{"formula": "β-calcium tetraborate", "case": "Li atom occupying a Ca lattice site (Li_Ca)", "xc": "ML-hybrid DFT (HSE06)", "remark": "further charges may be stable", "acceptor ionization energy (0/1−) [eV]": 0.81}
{"formula": "Rb2HfCl6", "sg": "Fm-3m", "case": "Hf vacancy", "xc": "ML-r2SCAN+rVV10 with HSE06 band edges", "remark": "further charges may be stable", "acceptor ionization energy (0/1−) [eV]": 2.30}